1. amorphous Si58La42 oxide: ML-r²SCAN+rVV10 (remark: a learned potential made the glass) formation energy -3.36 eV/atom
2. amorphous Mg81Te19 oxide: ML-r²SCAN+rVV10 (remark: a learned potential made the glass) formation energy -2.50 eV/atom